ML estimates for known or invented materials

ZnGa2SiO6 [Pbcm, No. 57] / ML-r2SCAN meta-GGA / optical dielectric constant 3.37
LiCa2AlSe4 [Pmn2_1, No. 31] / ML-r2SCAN meta-GGA / optical dielectric constant calculated with r2SCAN 4.53
Fr2K8YbTh6F37 [P-1, No. 2] / ML-HSE06 hybrid DFT / optical dielectric constant 2.15
Ag3TaO4 [P-43m, No. 215] / ML-HSE06 hybrid DFT / optical dielectric constant 3.66
Ge2SeS [P3m1, No. 156] / ML-HSE06 hybrid DFT / optical dielectric constant 9.5
Ba8Al2Cr6P4O37 [C2, No. 5] / ML-HSE06 hybrid DFT / optical dielectric constant 3.52
aeschynite-type YCrWO6 / ML-HSE06 hybrid DFT / optical dielectric constant 4.83
NaCu3Zr2O6 [C2/m, No. 12] / ML-HSE06 hybrid DFT / optical dielectric constant 4.31
Ba2FeOsO6 [R-3m, No. 166] / ML-r2SCAN+U and HSE06 / optical dielectric constant 5.57
Ho4GaSbS9 [Cccm] / ML-r2SCAN meta-GGA / optical dielectric constant 7.42
La2MgGeSe6 [P2_1/c, No. 14] / ML-r2SCAN meta-GGA / optical dielectric constant calculated with r2SCAN 9.1
Na3HfRuO6 [Pnma, No. 62] / ML-r2SCANh / optical dielectric constant 4.43
Zn6Si3SnGe2N12 [Pmn2_1, No. 31] / ML-r2SCAN meta-GGA / optical dielectric constant 5.24
Ba3Sc4O9 [R3, No. 146] / ML-r2SCAN meta-GGA / optical dielectric constant calculated with r2SCAN 4.32
ZnCOP2H4Cl2 [P-1, No. 2] / ML-r2SCAN and r2SCAN+rVV10 / optical dielectric constant 2.92
Ca6Lu2B12O27 [P21/c] / ML-r2SCANh / optical dielectric constant 2.91
CaInS3 [R-3m] / ML-HSE06 hybrid DFT / optical dielectric constant 4.99
CuI6N2H4OCl [Ima2, No. 46] / ML-r2SCAN and r2SCAN+rVV10 / optical dielectric constant 6.41
MgSn2O3 [Pnma, No. 62] / ML-HSE06 hybrid DFT / optical dielectric constant 6.23
Mg2GeSiN4 [I-4] / ML-HSE06 hybrid DFT / optical dielectric constant 4.27
Gd2CoPtO6 [P2_1/c, No. 14] / ML-r2SCAN+U and HSE06 / optical dielectric constant 5.37
Zn2Fe7O12 [Imm2, No. 44] / ML-r2SCAN+U and HSE06 / optical dielectric constant 5.32
Na2BaSnS4 [I-42m, No. 121] / ML-r2SCAN and r2SCAN+rVV10 / optical dielectric constant 4.37
ZnSb2 [Pna21] / ML-r2SCAN and r2SCAN+rVV10 / optical dielectric constant 12.8
Li2AgPS4 [I-4, No. 82] / ML-r2SCAN meta-GGA / optical dielectric constant calculated with r2SCAN 4.74
La3IO8 [Cmcm, No. 63] / ML-PBEsol+U / optical dielectric constant 4.37
Li2SiSb2O8 [C2/c, No. 15] / ML-r2SCAN meta-GGA / optical dielectric constant calculated with r2SCAN 3.44
Mg5CaTe6 [C2/m, No. 12] / ML-HSE06 hybrid DFT / optical dielectric constant 7.38
K3TaNb2B6O18 [Pc, No. 7] / ML-HSE06 hybrid DFT / optical dielectric constant 2.95
CuMgScS3 [P2_1/m, No. 11] / ML-r2SCAN meta-GGA / optical dielectric constant 7.36
CaWS4 [I4_1/a, No. 88] / ML-HSE06 hybrid DFT / optical dielectric constant 6.35
BNH2 [Pbcm, No. 57] / ML-HSE06, on the structure from r2SCAN / electronic contribution to the relative permittivity at the HSE06 level 2.88